Machine-learning estimates, not calculations

We ran ML-predicted HSE06 on the N–Na complex (N$_{O}$–Na$_{i}$) in HfO$_2$ (Pca2$_1$) and found that its association energy for neutral defects (positive means attraction) is 4.09 eV.